Machine-learning estimates, not calculations

[surrogate r²SCAN+rVV10] CoGa(110) (Pm-3m) deposited on Ir3Ge7(110) (Im-3m): ideal work of separation = 2.77 J/m²
[surrogate r²SCAN+rVV10] Rh(100) (Fm-3m) deposited on RuAl(100) (Pm-3m): ideal work of separation = 4.95 J/m²